Estimated by a model fitted to DFT

crystal	method	remark	result
I4/mmm In(110) on top of P-4m2 HgCdTe2(100) [zincblende (110)]	ML-estimated r2SCAN+rVV10	this method failed a lab check: work of separation	interface separation energy 0.62 J m-2
P4/mmm TiAl(101) on top of Pnnm CaCl2(110)	ML-estimated r2SCAN+rVV10	this method failed a lab check: work of separation	interface separation energy 0.58 J m-2
film of TiN(001) on Mo2C(110)	ML-estimated r2SCAN+rVV10	this method has passed no lab check, and failed one on pairs that react	work of interfacial separation per unit area 2.98 J m-2
P6/mmm TiB2(10-12) on top of Fm-3m Fe3Al(110)	ML-estimated r2SCAN+rVV10	-	interface separation energy 4.67 J m-2
Pnma Ca2GeO4(010) on top of F-43m BeSe(110)	ML-estimated r2SCAN+rVV10	-	interface separation energy 1.59 J m-2
Fddd TiSi2(010) on Pnma IrGe(101)	ML-estimated r2SCAN+rVV10	-	interface separation energy 3.25 J m-2
P42/mnm IrO2(110) on top of R-3m RbNdSe2(10-14)	ML-estimated r2SCAN+rVV10	this method failed a lab check: work of separation	interface separation energy 1.38 J m-2
film of Mg(0001) on VC(001)	ML-estimated r2SCAN+rVV10	this method has passed no lab check, and failed one on pairs that react	work of interfacial separation per unit area 1.88 J m-2